ML estimates for known or invented materials (not calculations).

ML-r²SCAN+rVV10 run on Ba3HfGeSe7 (I-4) finished: electron density of states mass = 1.27 m_e
ML-r²SCAN+U run on FeNbF4 (P21/c) finished: electron density of states mass = 8.3 m_e
ML-r²SCAN run on NaPH2S2 (C2/c) finished: electron density of states mass = 1.31 m_e
ML-r²SCAN+rVV10 run on C2F6O6PbSe2 (R-3, No. 148) finished: electron density of states mass = 6.3 m_e